Output of a DFT surrogate for materials that may not exist (not simulated directly):

1. Os3Ir on amorphous HfSiO4: ML-r2SCAN (remark: a learned potential made the glass) work per unit area to separate the interface without relaxation 1.09 J m⁻²
2. ZnGa2SiAs4 in I-42m, (102) surface: ML-r²SCAN+rVV10 ionization potential 5.25 eV
3. YBiOS2 in P4/nmm, (001) surface, from the bulk band edges: ML-r2SCAN ionization potential 5.32 eV
4. Sc3VC3 in Cmcm: ML-r2SCAN predicted electronic band gap 0.00 eV
5. YbB6 in Pm-3m, (111) surface: ML-r2SCAN γ_surf 1.85 J m⁻²
6. ZrPtGeSi2 in I4mm: ML-HSE06 predicted electronic band gap 0.00 eV
7. Sr6FeRh3O12 in R32: ML-r²SCAN+U bulk elastic modulus 126 GPa
8. Rb6Se2O in P-3: ML-HSE06+D3 predicted electronic band gap 2.39 eV
9. Sc4TiN5 in I4/mmm, (001) surface: ML-RPBE DFT (RPBE) adsorption energy for O* 0.35 eV
10. MgZn2CrN4 in I-42m: ML-r2SCAN bulk elastic modulus 161 GPa
11. bilayer b-P: ML-r²SCAN+rVV10 (remark: this method failed a lab check) interfacial work of separation 0.374 J m⁻²
12. Ba2SnS3H2 in Pnma, (001) surface, from the bulk band edges: ML-r2SCAN ionization potential 4.86 eV